Estimates for ideal, clean interfaces

Nd (0001)/YPtSb (110) junction by ML-r2SCAN+rVV10 (remark: this method failed a lab check: work of separation) → work of separation 2.09 J/m²
Ti3AlC (100)/Cr (100) junction by ML-r2SCAN+rVV10 → work of separation 4.05 J/m²
monoclinic Ga2O3 (100)/CuRhO2 (01-12) junction by ML-r2SCAN+rVV10 → work of separation 2.17 J/m²
DyH2 (111)/Ti8C5 (01-12) junction by ML-r2SCAN+rVV10 → work of separation 2.09 J/m²
YZn (110)/PtGe (101) junction by ML-r2SCAN+rVV10 → work of separation 3.02 J/m²
Pm-3m SmRh(110) on Pm-3n V3Ge(110) by ML-r2SCAN+rVV10 → work of separation 3.87 J/m²
TiSi2 (010) [Cmcm]/YPt2 (100) junction by ML-r2SCAN+rVV10 → work of separation 3.35 J/m²
Fm-3m Co(100) on I4/mmm Gd2BiO2(001) by ML-r2SCAN+rVV10 → work of separation 2.82 J/m²
Gd3BiO3 (100)/KTaO3 (110) junction by ML-r2SCAN+rVV10 → work of separation 1.79 J/m²
TiSb2 (101)/Y2SiO5 (20-1) junction by ML-r2SCAN+rVV10 (remark: this method failed a lab check: work of separation) → work of separation 1.09 J/m²
P42/mnm TaO2(110) on I-42m Cu2ZnSiTe4(110) by ML-r2SCAN+rVV10 (remark: this method failed a lab check: work of separation) → work of separation 0.94 J/m²
Pd (111) on top of CoSi (001) (FeSi structure) by ML-r2SCAN+rVV10 (remark: this method has passed no lab check, and failed one on pairs that react) → work of separation 3.81 J/m²
Mo3Si (110)/Nb (110) junction by ML-r2SCAN+rVV10 → work of separation 4.74 J/m²
I4/mmm Hf3Te2(001) on Fm-3m BaSe(100) by ML-r2SCAN+rVV10 (remark: this method failed a lab check: work of separation) → work of separation 0.33 J/m²
TaNi2 (112)/cubic GaN (110) junction by ML-r2SCAN+rVV10 (remark: this method failed a lab check: work of separation) → work of separation 3.69 J/m²
Rh (100)/cubic SrZrO3 (110) junction by ML-r2SCAN+rVV10 (remark: this method failed a lab check: work of separation) → work of separation 1.78 J/m²
Si (100)/Cs2PtC2 (10-10) junction by ML-r2SCAN+rVV10 → work of separation 0.62 J/m²
P63/mmc Zr(10-10) on I41/amd MoB(001) by ML-r2SCAN+rVV10 → work of separation 4.58 J/m²
Ti5Se4 (110)/YN (100) junction by ML-r2SCAN+rVV10 (remark: this method failed a lab check: work of separation) → work of separation 1.3 J/m²
P21/c Ba2Bi2O5(100) on I41/amd CaCrO4(100) by ML-r2SCAN+rVV10 → work of separation 0.64 J/m²
Al (111)/BeSe (110) junction by ML-r2SCAN+rVV10 (remark: this method failed a lab check: work of separation) → work of separation 0.3 J/m²
TaB2 (10-11)/YCu5 (0001) junction by ML-r2SCAN+rVV10 → work of separation 3.29 J/m²
Hf (10-11)/ZnIn2Se4 (100) junction by ML-r2SCAN+rVV10 (remark: this method failed a lab check: work of separation) → work of separation 2.2 J/m²
MgCl2 (0001)/TaBO4 (100) junction by ML-r2SCAN+rVV10 → work of separation 0.25 J/m²